Estimated by a model fitted to DFT

According to estimated r²SCAN+rVV10, P21/c Co2Al9(001) on I-42d CuInTe2(001) (remark: this method failed a lab check: work of separation) has a separation work of 1.76 J/m2.
At the estimated r²SCAN+rVV10 level, Ir(111) on Y₃GaO₆(110) (remark: this method failed a lab check: work of separation) shows a separation work of 1.27 J/m2.
At the estimated r²SCAN+rVV10 level, HfSe₃(001) on Xe(111) shows a separation work of 0.15 J/m2.
At the estimated r²SCAN+rVV10 level, Pnma NiGe(101) on Pnma Cr3C(011) shows a separation work of 3.88 J/m2.
According to estimated r²SCAN+rVV10, NbP(001) on Ni₃N(0001) has a separation work of 4.77 J/m2.
At the estimated r²SCAN+rVV10 level, NbSe₂(0001) on Ta₂GaC(0001) shows a separation work of 2.41 J/m2.
According to estimated r²SCAN+rVV10, P63/mcm Zr5Ge3(10-10) on R-3m KHoS2(10-14) (remark: this method failed a lab check: work of separation) has a separation work of 1.62 J/m2.
At the estimated r²SCAN+rVV10 level, Fd-3m LaRu2(100) on Cmc21 Bi2SiO5(100) (remark: this method failed a lab check: work of separation) shows a separation work of 3 J/m2.
According to estimated r²SCAN+rVV10, ThNi₂(101̄0) on β-W(100) has a separation work of 5.39 J/m2.
At the estimated r²SCAN+rVV10 level, WN(101̄0) on MgGeP₂(001) (remark: this method failed a lab check: work of separation) shows a separation work of 1.28 J/m2.
At the estimated r²SCAN+rVV10 level, P42/mnm FeF2(001) on I4/mmm Ba4Sb2O(001) shows a separation work of 1.4 J/m2.
At the estimated r²SCAN+rVV10 level, CoSi(100) on Rh(100) shows a separation work of 4.5 J/m2.
According to estimated r²SCAN+rVV10, Cu₂GeTe₃(121) on Mo₅Ge₃(101) has a separation work of 2.46 J/m2.
According to estimated r²SCAN+rVV10, PtS₂(0001) on SmSI(0001) has a separation work of 0.2 J/m2.
At the estimated r²SCAN+rVV10 level, YbPd(110) on cubic ZnS(110) (remark: this method failed a lab check: work of separation) shows a separation work of 1.37 J/m2.
According to estimated r²SCAN+rVV10, InTe(111) on RbTmO₂(0001) (remark: this method failed a lab check: work of separation) has a separation work of 0.49 J/m2.
At the estimated r²SCAN+rVV10 level, Im-3m W(110) on P4/mbm Nb3Si2(100) shows a separation work of 4.41 J/m2.
According to estimated r²SCAN+rVV10, P4/mbm Nb3Si2(110) on Fm-3m YB12(111) has a separation work of 5.13 J/m2.
According to estimated r²SCAN+rVV10, IrO₂(100) on Co₂MnSn(100) has a separation work of 3.91 J/m2.
At the estimated r²SCAN+rVV10 level, P63/mmc Ti(10-10) on P63/mmc MnTe(10-10) (remark: this method failed a lab check: work of separation) shows a separation work of 2.33 J/m2.
According to estimated r²SCAN+rVV10, Ba₂NF(0001) on MoSe₂(0001) has a separation work of 0.37 J/m2.
According to estimated r²SCAN+rVV10, TaSb₂(101̄) on NbGe₂(101̄0) has a separation work of 1.52 J/m2.
At the estimated r²SCAN+rVV10 level, Fm-3m Ir(100) on R-3m NaYS2(10-14) (remark: this method failed a lab check: work of separation) shows a separation work of 1.72 J/m2.
According to estimated r²SCAN+rVV10, Ag₃Sn(001) on HfRu(110) has a separation work of 2.86 J/m2.